# Values estimated by a neural network (not calculations)

Within ML-r2SCAN+rVV10, double-layer Li2CrSe4 (remark: this method failed a lab check) is found to have a work of adhesion of 0.30 J/m².

bilayer Sb2Te2S was studied in ML-r2SCAN+rVV10 (remark: this method failed a lab check), where its work of adhesion equals 0.31 J/m².

bilayer ScPSe3 was studied in ML-r2SCAN+rVV10 (remark: this method failed a lab check), where its work of adhesion equals 0.26 J/m².

Within ML-r2SCAN+rVV10, bilayer Nb2S (remark: this method failed a lab check) is found to have a work of adhesion of 0.55 J/m².

Within ML-r2SCAN+rVV10, bilayer CrOCl (remark: this method failed a lab check) is found to have a work of adhesion of 0.24 J/m².

double-layer VCl2 was studied in ML-r2SCAN+rVV10 (remark: this method failed a lab check), where its work of adhesion equals 0.20 J/m².

Within ML-r2SCAN+rVV10, double-layer HfNI (remark: this method failed a lab check) is found to have a work of adhesion of 0.28 J/m².

Within ML-r2SCAN+rVV10, bilayer TaSe2Br2 (remark: this method failed a lab check) is found to have a work of adhesion of 0.23 J/m².